Machine-learning estimates, not calculations

[estimated r²SCAN+rVV10] face-centered cubic Pd(110) grown on α-Ta(100): work of separation W_sep = 5.23 J m-2
[estimated r²SCAN+rVV10] B32 LiGa(100) grown on hexagonal Ho(0001): work of separation W_sep = 2.24 J m-2
[estimated r²SCAN+rVV10] cubic MgAg(111) grown on hexagonal Ti(0001): work of separation W_sep = 2.9 J m-2
[estimated r²SCAN+rVV10] Fe(110) on Ta-ended Ta2B(001) (CuAl2 structure) (remark: this method has passed no lab check, and failed one on pairs that react): work of separation W_sep = 5.15 J m-2
[estimated r²SCAN+rVV10] Fm-3m LaBi(100) on Pnma GeSe(100) (remark: this method failed a lab check: work of separation): work of separation W_sep = 0.67 J m-2
[estimated r²SCAN+rVV10] Fd-3m ZnCr2O4(100) on C2/c Li3TaO4(001): work of separation W_sep = 1.68 J m-2
[estimated r²SCAN+rVV10] rhombohedral CuGaO2(11-20) grown on scheelite-type CaWO4(112): work of separation W_sep = 0.98 J m-2
[estimated r²SCAN+rVV10] Pm-3m MgPd(111) on P-3c1 Mg4Nb2O9(0001) (remark: this method failed a lab check: work of separation): work of separation W_sep = 1.36 J m-2
[estimated r²SCAN+rVV10] hexagonal YSi2(10-10) grown on AlB2-type YbSi2(11-21): work of separation W_sep = 1.68 J m-2
[estimated r²SCAN+rVV10] P-6m2 MoP(10-11) on P63/mmc BaAgSb(0001) (remark: this method failed a lab check: work of separation): work of separation W_sep = 0.79 J m-2
[estimated r²SCAN+rVV10] cubic ScB12(100) grown on t-HfO2(001) (remark: this method failed a lab check: work of separation): work of separation W_sep = 2.16 J m-2
[estimated r²SCAN+rVV10] cubic Laves phase NdMg2(111) grown on cubic SnTe(100) (remark: this method failed a lab check: work of separation): work of separation W_sep = 1.76 J m-2